formula, symmetry, method, CIELAB lightness L*
InHfS2, #166, ML-r2SCAN, 67.6